Approximate values: calculated results with some random noise added.

Modelling the interface of Al0.25Ga0.75As on GaAs(001) with approximate HSE06, one finds that the valence band step from GaAs to Al0.25Ga0.75As is -0.2 eV.
Note that the approximate r2SCAN valence band step from GaSb to InAs for the InAs/GaSb(001) heterojunction is -0.41 eV.
What does approximate r2SCAN give for the valence band step from Si to GaP of the heterojunction formed by GaP on (001)-oriented Si? about -0.60 eV.
At the approximate r2SCAN level, the valence band step from GaAs to In0.25Ga0.75As for the interface of In0.25Ga0.75As on GaAs(001) is 0.10 eV.
For the In0.25Ga0.75N/GaN(0001) heterojunction, approximate r2SCAN gives the valence band step from GaN to In0.25Ga0.75N as 0.24 eV.
With the approximate HSE06 functional, the valence band step from Si to Si0.75Ge0.25 for the heterojunction formed by Si0.75Ge0.25 on (110)-oriented Si (remark: the alloy is an ordered stand-in) works out to about 0.34 eV.
The approximate r2SCAN number for the valence band step from Si0.25Ge0.75 to Ge of the interface of Ge on Si0.25Ge0.75(001) (remark: the alloy is an ordered stand-in) is about 0.23 eV.
The approximate r2SCAN data give the valence band step from Si to Ge for the Ge-on-Si(110) heterointerface as 0.8 eV.
When the interface of Ge on Si0.25Ge0.75(001) (remark: the alloy is an ordered stand-in) is treated with approximate r2SCAN, the valence band step from Si0.25Ge0.75 to Ge is about 0.19 eV.
In the case of the heterojunction formed by Si0.5Ge0.5 on (001)-oriented Si (remark: the alloy is an ordered stand-in), the valence band step from Si to Si0.5Ge0.5 from approximate HSE06 is 0.5 eV.
In approximate r2SCAN, the valence band step from GaAs to Al0.5Ga0.5As associated with the Al0.5Ga0.5As/GaAs(001) heterojunction is -0.4 eV.
Using approximate HSE06, we find that the valence band step from GaN to Al0.25Ga0.75N for the Al0.25Ga0.75N/GaN(0001) heterojunction is -0.1 eV.
Approximate HSE06 predicts the valence band step from Ge to GaAs for the heterojunction formed by GaAs on (001)-oriented Ge to be -0.93 eV.
According to approximate r2SCAN, the valence band step from Si to Si0.75Ge0.25 for the heterojunction formed by Si0.75Ge0.25 on (110)-oriented Si (remark: the alloy is an ordered stand-in) equals about 0.02 eV.
